Q: What does ML-r2SCAN give for Ca₃Pt₈In (space group Cmce, No. 64)?
A: The plasma frequency is 3.44 eV.